# Approximate values from a learned model for possibly hypothetical materials

compound, method, electron barrier [eV]
film of Mo(110) on LiTaO3(10−10) (lithium niobate type), ML-r2SCAN+rVV10 with HSE06 band edges, 0.98
Y(0001) on TiO2(110) (rutile structure), ML-r2SCAN+rVV10 with HSE06 band edges, 0.31
film of Pd(001) on Ta2O5(110) (B-type pentoxide type), ML-r2SCAN+rVV10 with HSE06 band edges, 2.34
film of Na(110) on ZrSiO4(100) (zircon type), ML-r2SCAN+rVV10 with HSE06 band edges, 1.06
Tl(0001) on BN(0001) (layered boron nitride structure), ML-r2SCAN+rVV10 with HSE06 band edges, 2.32
Pt(001) on Li3PO4(010) (lithiophosphate structure), ML-r2SCAN+rVV10 with HSE06 band edges, 4.92
film of CuPd(110) on Zr-ended CaZrO3(010) (orthorhombic perovskite type), ML-r2SCAN+rVV10 with HSE06 band edges, 2.66
film of Ni(111) on Li2O(110) (antifluorite type), ML-r2SCAN+rVV10 with HSE06 band edges, 3.62
film of Zn(0001) on Ga2O3(100) (β-gallia structure), ML-r2SCAN+rVV10 with HSE06 band edges, 0.41
film of CuZn(110) on Si2N2O(110) (sinoite type), ML-r2SCAN+rVV10 with HSE06 band edges, 4.17
film of Tl(0001) on LaScO3(001) (orthorhombic perovskite type), ML-r2SCAN+rVV10 with HSE06 band edges, 2.41
film of Cu(111) on ZrO2(100) (polar orthorhombic hafnia structure), ML-r2SCAN+rVV10 with HSE06 band edges, 1.38